ML estimates for known or invented materials.

(GeO2)0.67(MgO)0.33 glass
functional: ML-r2SCAN+rVV10
remark: a learned potential made the glass
ρ: 4.06 g/cm^3

PdAg4Au7 in P3m1, Au and Ag on each other's sites, charge: 0
functional: ML-r2SCAN meta-GGA
site-exchange energy for two neighboring atoms: -0.03 eV

La6N5 in P-3m1, (01-12) surface
functional: ML-RPBE
E_ads(O) from RPBE: -2.60 eV

(SiO2)0.684(Y2O3)0.217(La2O3)0.099 glass
functional: ML-r2SCAN meta-GGA
remark: a learned potential made the glass
ε(0): 11.5

amorphous Si75Ge18Nb7 oxide
functional: ML-r2SCAN with HSE06's shift
remark: a learned potential made the glass; this method failed a lab check
predicted Tauc band gap: 5.48 eV

(ZrO2)0.38(SiO2)0.3(HfO2)0.17(TiO2)0.15 glass
functional: ML-r2SCAN meta-GGA
remark: a learned potential made the glass
ε(0): 14.7

PdSb3Ti2 in P-4m2
functional: ML-r2SCAN meta-GGA
electron-phonon resistivity at 300 K: 61 μΩ cm

GaP0.6875As0.3125/AlP0.5As0.5 heterostructure, (001) orientation, at the in-plane lattice constant of GaP
functional: ML-HSE06 + SOC
remark: this method failed a lab check
conduction band discontinuity ΔE_c (positive if higher in AlAs0.5P0.5): -0.57 eV

BiMoO6Tl in P213
functional: ML-r2SCAN meta-GGA
ε_∞: 4.82

Al5Dy2Fe12 in R3m
functional: ML-r2SCAN meta-GGA
shear modulus: 64 GPa

Ag4Ba4LaTe12Y3 in Pnma
functional: ML-r2SCAN+rVV10
valence-band hole effective mass: 0.56 m₀

CoFe3Zr2 (0001) in R-3m
functional: ML-r2SCAN meta-GGA
surface energy: 2.43 J m⁻²